Estimates for ideal, clean interfaces

crystal; method; remark; W_sep [J m-2]
Pm-3m SrHg(110) on P-4m2 CdZnTe2(100) [zincblende (110)]; estimated r2SCAN+rVV10; this method failed a lab check: work of separation; 1.1
Fd-3m LaRh2 (111) on top of R-3m Bi (0001); estimated r2SCAN+rVV10; -; 2.1
Pnma ThSe2 (101) on top of F-43m ZrCoBi (110); estimated r2SCAN+rVV10; -; 1.7
P6/mmm BaAg5 (0001) on top of F-43m BeTe (110); estimated r2SCAN+rVV10; this method failed a lab check: work of separation; 0.8
P-6m2 WC (10-11) on top of Pnma FeB (001); estimated r2SCAN+rVV10; -; 4
Pm-3m Ba3SnO (110) on top of Fm-3m Al (100); estimated r2SCAN+rVV10; -; 0.9
P42/mnm RuO2(110) on P4/mbm Ta3B2(100); estimated r2SCAN+rVV10; -; 5
P-3m1 TiSe2 (0001) on top of P6/mmm LaZn5 (11-21); estimated r2SCAN+rVV10; -; 1.2
P21/m TaSe3 (10-1) on top of P63mc InN (0001)B; estimated r2SCAN+rVV10; this method failed a lab check: work of separation; 0.6
film of Sc (0001) on TiAl-terminated Ti3AlC (001); estimated r2SCAN+rVV10; this method has passed no lab check, and failed one on pairs that react; 3
Cmce CoGe2(111) on P63/mmc Ru(0001); estimated r2SCAN+rVV10; -; 3.5
P4/mmm FePt (001) on top of Fm-3m SrO (100); estimated r2SCAN+rVV10; this method failed a lab check: work of separation; 0.8
Fm-3m GdSb (100) on top of P63/m PrBr3 (11-20); estimated r2SCAN+rVV10; this method failed a lab check: work of separation; 0.5
P42/nmc HfO2(100) on Fm-3m RbI(100); estimated r2SCAN+rVV10; -; 0.7
Fm-3m Be2C (111) on top of P-31m BaSb2O6 (10-11); estimated r2SCAN+rVV10; -; 1.3
film of CuAu (101) on MgO (110); estimated r2SCAN+rVV10; this method failed a lab check: a work of adhesion's change between two substrates; 1.5